Estimates, from a fitted model

ML-estimated band gap [eV]:
Nb₅Ba₃PO₁₄: 1.95
RbTe2Bi: 0.58
NdYS3: 2.30
Zn1.98Cu0.02SiO4: 5.30
In₀.₅₈Ga₀.₄₂P: 1.86
Zn₀.₆₇Hg₀.₃₃Se: 1.22
In₃Na₃Cs₆GeSe₁₁: 2.33
AlNaS₂: 4.34